formula & symmetry & functional & remark & highest zone-center phonon frequency [cm-1] \\
\hline
trigonal Ba2 F6 Zn1 & P-3m1 & ML-r2SCAN meta-GGA & without LO-TO splitting & 449 \\
YIr2B2Mn & I4/mmm & ML-r2SCAN meta-GGA & without LO-TO splitting & 700 \\
monoclinic Br1 C3 Cl2 F12 O6 & Cc & ML-r²SCAN+rVV10 & without LO-TO splitting & 1466 \\
hexagonal Bi1 Cs3 O3 & P-62m & ML-r²SCAN+rVV10 & without LO-TO splitting & 599 \\
Ti(OH)2I & Pnma & ML-r²SCAN+rVV10 & without LO-TO splitting & 3657 \\
cubic Mg3 S4 Zn1 & P-43m & ML-r²SCAN+rVV10 & without LO-TO splitting & 356 \\
YZnPO & R-3m & ML-r2SCAN meta-GGA & without LO-TO splitting & 472 \\
triclinic K1 Nb4 O11 Rb1 & P-1 & ML-r²SCANh & without LO-TO splitting & 938 \\